A machine-learned model estimated all of the following values to approximate the stated functional; they are not calculations or measurements. Some random noise has been added.

For the TiN(001)/rhenium diboride-type ReB2(11-20) boundary decorated with 1.3e15 S atoms per square centimetre (remark: not checked against measurements), we find the estimated r2SCAN relaxed separation work (lower of the values for leaving the impurity on the film or on the substrate) to be about 0.3 J/m2.
Within the estimated HSE06 approximation, the pair binding energy (neutral charge states, negative if unbound) for the Nb interstitial with C substituting for O as its nearest neighbour in fluorite CeO2 takes the value about 3.0 eV.
For the Te_Si substitutional defect at the junction of YGa6 (relaxed from COD 1523759) and Si(001) (remark: an idealized interface), the estimated r2SCAN dopant segregation energy (best interface site relative to the semiconductor interior, negative if the interface is preferred) is -1.7 eV.
In the estimated r2SCAN description of one O atom in an interstitial position at the buried interface of Al (fcc)-covered Ge(111) (remark: an idealized interface), the interface segregation energy (lowest-energy interface site minus semiconductor bulk site) is -2.3 eV.
The short answer is that the estimated r2SCAN work of separation for Ni(001) on fluorite-type SrF2(111) with 1/2 ML of P where the two meet (remark: not checked against measurements) is 0.1 J/m2.
Property: neutral-pair binding energy (positive when the pair is more stable than its separate neutral parts); system: the nearest-neighbour pair of Bi on the Se sublattice and substitutional Te on the Se site in monolayer WSe2; estimated HSE06 value: about 0.52 eV.
What does estimated HSE06 give for the association energy (energy released on pairing, with all species neutral) of interstitial C paired with Cl substituting for S at nearest-neighbour distance in ZnS (F-43m)? 1.8 eV.
Next is Cl on a host lattice site directly beside Cu at a site normally held by Ge in Ge, where estimated HSE06 puts the pair binding energy (neutral charge states, negative if unbound) at 1.92 eV.
With the estimated HSE06 functional, the neutral complex binding energy for a single Cl atom replacing N adjacent to B on the Al sublattice in AlN works out to about 2.5 eV.
Estimated vacancy-dopant cluster binding energy (amount by which the neutral cluster lies below all its isolated neutral parts) for a vacancy decorated with two In and two Al on adjacent substitutional sites in germanium (estimated HSE06): 3.2 eV.
Entry for the vacancy-centred InGe3V cluster in Si (Fd-3m) (remark: all defects neutral): estimated HSE06 total cluster binding energy = 3.5 eV.
The value we adopt for the estimated HSE06 trap binding energy (last interstitial only, all species neutral, positive if trapped) of Na at an interstitial site held at a complex of one vacancy and three In on adjoining lattice sites in germanium is 1.19 eV.
